Surrogate-model predictions for known or invented materials.

Cd$_2$CaSi$_4$B$_2$O$_{14}$ (I$\bar{4}$2m) was studied in ML-DFT-r2SCAN, where its ε$_∞$ equals 2.84. Within ML-DFT-HSE06, La3CrS6 (R-3) is found to have an ε$_∞$ of 6.08. Within ML-DFT-r2SCAN, SrMgTe$_2$ (I4/mcm) is found to have an ε$_∞$ (r2SCAN) of 6.30. Cs$_2$KScF$_6$ (Fm$\bar{3}$m) was studied in ML-DFT-r2SCAN, where its ε$_∞$ (r2SCAN) equals 2.20.